| crystal | space group | functional | ε_inf |
|---|---|---|---|
| AgCu3Nd8Rb4S16 | No. 3 | ML-r2SCANh | 5.52 |
| AlAs5BeCd2SeSi2 | No. 1 | ML-HSEsol | 9.0 |